# Output of a DFT surrogate for real and hypothetical materials

ML-optB86b-vdW run on Pt2CsS3 (space group R-3m, No. 166) finished: magnetic moment = 0.000 μB per atom